Surrogate-model predictions (not first-principles results).

Formula  Space group  System  Method  Remark  IP [eV]
Sr2ZnCuF8  I4/mcm  (211) facet, from the bulk band edges  ML-r²SCAN  -  7.1
CrV2O6  C2/m  (001) surface, from the bulk band edges  ML-r2SCAN+U  -  5.9
Sr6BiP3  P-3m1  (10-11) facet, from the bulk band edges  ML-HSE  -  3.0
Zn3BeO4  Pmn2_1  (010) facet, from the bulk band edges  ML-r²SCAN  -  6.4
CaNiSi2O6 clinopyroxene  -  (110) facet, from the bulk band edges  ML-r2SCAN+U  -  7.6
Ba6FeN5  P6_3/mcm  (10-12) facet, from the bulk band edges  ML-r²SCAN  -  1.8
pabstite (BaSnSi3O9)  -  (11-20) facet, from the bulk band edges  ML-r²SCAN  -  8.1
Sc3NiAlS7  P6_3  (11-20) facet, from the bulk band edges  ML-r²SCAN  -  5.4
MgIn3Tc2Sb3O14  P-1  (001) facet, from the bulk band edges  ML-r²SCAN  -  5.1
ZnMnTeO6  P-4  (100) facet, from the bulk band edges  ML-r2SCAN+U  -  8.4
TiCl3  P6_3/mcm  (10-12) facet, from the bulk band edges  ML-r2SCAN+U  -  6.5
Rb2PoI6  P4/mnc  (112) surface, from the bulk band edges  ML-HSE  -  6.5
LiFeO2  Fd-3m  (311) facet, from the bulk band edges  ML-r²SCAN  -  5.4
Ga6Si2W3O22  P2_1/c  (21-2) facet, from the bulk band edges  ML-r²SCAN  -  8.4
Ba3La4Se9  R32  (0001) facet, from the bulk band edges  ML-r²SCAN  -  3.8
ScAlAs2  P-4m2  (001) facet, from the bulk band edges  ML-r2SCAN+rVV10  -  5.5
Bi2(SO4)3  C2/c  (100) facet, from the bulk band edges  ML-r²SCAN  -  8.3
SrYBSe4  P21/m  (10-1) surface, from the bulk band edges  ML-r²SCAN  -  4.6
MgZn3Se4  P-4m2  (114) surface, from the bulk band edges  ML-HSE  -  6.4
BaSm2PdO5  P-1  (001) surface, from the bulk band edges  ML-r²SCAN  4f levels left out  4.1
CH3CoNa3O7P2  P2_1/m  (100) facet, from the bulk band edges  ML-HSE  -  5.7
TlLuCdTe3  Cmcm  (130) facet, from the bulk band edges  ML-HSE  -  4.9
Ba3CdNb2O9  P-3c1  (01-12) facet, from the bulk band edges  ML-r²SCAN  -  5.8
Ba3SiO5  I4/mcm  (112) facet, from the bulk band edges  ML-r²SCAN  -  2.5